Calculated results with some random noise added

baddeleyite-type HfO2, Ti on Hf's site next to interstitial O | approximate HSE06 | 0/-2 charge-state transition energy above the VBM: 1.5 eV